Estimates, from a fitted model

Columns: ML-estimated elastic constant c44 [GPa]; ML-estimated shear modulus [GPa]
Ti0.75Sn0.25O2, 100, 104
K3SF, 14, 15.7
AlPd3, 90, 59
K2BaCr2O8, 16, 19.3
cubic CsMgF3 (#221), 34, 34.5
Zn0.97Co0.03O, 44, 44.0
K2SnF6, 11, 13.9